CdIrCl6 (No. 5) by ML-DFT (r2SCAN) -> Weiss temperature θ_W 130 K